We used a machine-learned model to estimate what the named method would give for every value below; these are not calculations or measurements. Some random noise has been added.

The entry for an interstitial O atom immediately neighbouring one Ru atom in place of a host Ga atom in zinc-blende GaSb records the ML-estimated HSE06 binding energy (cost of moving the two defects far apart, all species neutral) as 0.4 eV.
Evaluating the association energy (energy released on pairing, with all species neutral) for the Nb interstitial next to one S atom in place of a host O atom in rutile TiO2 with ML-estimated HSE06 gives 0.0 eV.
With ML-estimated HSE06, the association energy (energy released on pairing, with all species neutral) for P at a site normally held by Y adjacent to an interstitial Co atom in Y2O3 is about 3.7 eV.
The neutral-pair binding energy (positive when the pair is more stable than its separate neutral parts) that ML-estimated HSE06 assigns to zinc-blende GaSb with H occupying one Sb site sitting right next to an interstitial Cl atom is 3.0 eV.
The ML-estimated HSE06 binding energy for an extra vanadium atom on the monolayer as a nearest neighbour of an adsorbed Li atom in monolayer MoTe2 (remark: all defects neutral) is 1.5 eV.
With exchange and correlation described by ML-estimated HSE06, the binding energy (drop in energy from two distant neutral defects to one neutral pair) for Te substituting for As directly beside the Pd interstitial in zinc-blende BAs is 0.43 eV.
Question: For the first-neighbour pair formed by Mn on the N sublattice and one Pt atom in an interstitial position in Si2N2O (Cmc21), what is the neutral complex binding energy in ML-estimated HSE06? Answer: 5.5 eV.
The short answer is that the ML-estimated HSE06 defect-pair binding energy for an interstitial Fe atom paired with B on the Si sublattice at nearest-neighbour distance in Si3N4 (P63/m) (remark: all defects neutral) is about 4.97 eV.
Estimated defect-pair binding energy (all species neutral, positive for attraction) for a vacancy on the Ga sublattice as a nearest neighbour of the Re-on-Ga substitution in GaSb (ML-estimated HSE06): 0.2 eV.
In ML-estimated HSE06, the pair binding energy (energy of the isolated neutral defects minus that of the neutral pair) associated with Sc2O3 with a single Li atom replacing Sc sitting right next to Br substituting for O is 5.8 eV.
If ML-estimated HSE06 is used for Ge substituting for Mo and an added Cr atom on top of the layer side by side in monolayer MoS2, the resulting association energy (energy released on pairing, with all species neutral) is 3.8 eV.
ML-estimated HSE06 puts the neutral binding energy (referenced to the two isolated neutral defects, positive if pairing is favoured) for GeO2 (P3121) containing H substituting for O and interstitial Cu as nearest neighbours at 1.68 eV.
Evaluating the neutral binding energy (referenced to the two isolated neutral defects, positive if pairing is favoured) for Cr on the Zn sublattice next to a single Hf interstitial in ZnTe with ML-estimated HSE06 gives 1.7 eV.
Applied to the Ni_i defect in the first coordination shell of the Ni interstitial in bulk 2H-WS2, ML-estimated HSE06 gives the pair dissociation energy (energy needed to split the neutral pair into isolated neutral defects) as 0.69 eV.
Result for the first-neighbour pair formed by an extra Mn atom between lattice sites and a single C interstitial in Al2O3 (C2/m) (remark: all defects neutral), ML-estimated HSE06 level, binding energy: 4.56 eV.
For a system consisting of O substituting for Te next to a single C atom replacing Te in ZnTe (remark: all defects neutral), the ML-estimated HSE06 defect-defect binding energy is -0.07 eV.
Question: For the Zn_i defect and an interstitial Mn atom side by side in crystalline InGaZnO4, with Ga and Zn ordered in rows, what is the pair dissociation energy (energy needed to split the neutral pair into isolated neutral defects) in ML-estimated HSE06? Answer: -0.4 eV.
